These notes report only estimates from a machine-learned model of what the named methods would give, not calculations or measurements. Some random noise has been added.

For the dopant segregation energy (best interface site relative to the semiconductor interior, negative if the interface is preferred) of an extra Fe atom between lattice sites at the Ni3Ge/Si(110) interface (remark: an idealized interface), surrogate r2SCAN yields -2.52 eV.
Here the segregation energy per atom (most stable interface position minus a position inside the semiconductor) for a single C atom replacing Si at an interface site in the Yb/Si(111) stack (remark: an idealized interface) is given by surrogate r2SCAN as -0.1 eV.
For an extra Mn atom between lattice sites in the interfacial region of PtGe/Si(111) (remark: an idealized interface), the interfacial segregation energy expected from surrogate r2SCAN is -0.8 eV.
Going by surrogate r2SCAN, the dopant segregation energy (positive if the dopant prefers the semiconductor interior to every interface site) for substitutional Be at the junction of Sb and Si(001) (remark: an idealized interface) should be about -1.2 eV.
As for Mg on the Si sublattice at an interface site in the La5Si3/Si(001) stack (remark: an idealized interface), the best-site segregation energy (interface minus semiconductor interior) with surrogate r2SCAN comes out at -2.1 eV.
Here the interface segregation energy (referenced to the dopant inside the semiconductor, negative if the best interface site attracts it) for Be at a site normally held by Si at an interface site in the Ta5Si3/Si(111) stack (remark: an idealized interface) is given by surrogate r2SCAN as about -2.8 eV.
Modelling Be on a host lattice site at the interface that Si(001) forms with amorphous Zn0.7Zr0.3O1.3 (remark: an idealized interface; a learned potential made the glass) with surrogate r2SCAN, one finds that the best-site segregation energy is about -0.4 eV.
Density functional theory with surrogate r2SCAN puts the segregation energy per atom (most stable interface position minus a position inside the semiconductor) for one Ta atom in an interstitial position at the interface that Si(110) forms with HfN (remark: an idealized interface) at about -1.9 eV.
[surrogate r2SCAN] The segregation energy (final minus initial energy as the dopant leaves the semiconductor interior for the best interface site) for the amorphous Nb0.9Ti0.1O2.45/SiGe(001) heterointerface hosting the N_i defect (remark: an idealized interface; a learned potential made the glass) is -1.4 eV.
The surrogate r2SCAN result for the interfacial segregation energy (energy at the preferred interface site, taking the semiconductor interior as zero) of the C interstitial at the Zn/Ge(001) interface (remark: an idealized interface) is about -2.55 eV.
Surrogate r2SCAN | the Mo interstitial located at the Ge(001)/Tl boundary (remark: an idealized interface) | minimum segregation energy (interface minus semiconductor interior, at the most favourable site) | -1.42 eV
Using surrogate r2SCAN, we find that the interface segregation energy (referenced to the dopant inside the semiconductor, negative if the best interface site attracts it) for Se substituting for Si at the buried interface of WGe2 (MoSi2 type)-covered Si(001) (remark: an idealized interface) is about -1.8 eV.
Within the surrogate r2SCAN approximation, the segregation energy for S at a site normally held by Ge at the plane of contact between TaRh3 and Ge(110) (remark: an idealized interface) takes the value -2.7 eV.
We consider a substitutional Se atom at the buried interface of FeB4 (relaxed from COD 1512396)-covered Si(110) (remark: an idealized interface), for which the surrogate r2SCAN best-site segregation energy is -1.9 eV.
This section concerns Yb on Si(110) with the Cl interstitial at the interface (remark: an idealized interface), whose best-site segregation energy in surrogate r2SCAN is -6.9 eV.
Turning to an interstitial Nb atom at the Er3Si5/Ge(001) interface (remark: an idealized interface), the surrogate r2SCAN dopant segregation energy (best interface site relative to the semiconductor interior, negative if the interface is preferred) amounts to -2.0 eV.
